Surrogate-model predictions

formula & case & method & remark & E$_{CBM}$ - E(0/1−) [eV] \\
\hline
monoclinic Ga$_{2}$O$_{3}$ & defect pair of a Ca-on-Ga substitution and a La-on-Ga substitution ($\mathrm{Ca_{Ga}}$–$\mathrm{La_{Ga}}$) & ML-HSE06 & shallow levels aren't counted & 3.15 \\